Estimates, from a fitted model

Each compound, then its ML-estimated band gap [eV]
KBe0.2Cd0.8PO4: 5.01
Sr<sub>3</sub>Al<sub>3</sub>TaSi<sub>2</sub>O<sub>14</sub>: 5.69
Pnma Lu<sub>0.9985</sub>Y<sub>0.0015</sub>AlO<sub>3</sub>: 8.01
I-42d LiHo<sub>2</sub>CuSe<sub>4</sub>: 1.81
K<sub>2</sub>In<sub>3</sub>CuTe<sub>6</sub>: 1.23
P6<sub>3</sub>mc LiI<sub>0.8</sub>Br<sub>0.2</sub>: 5.74
NdSeI: 2.60
P6<sub>3</sub>mc ZnTe<sub>0.96</sub>Mo<sub>0.04</sub>: 2.16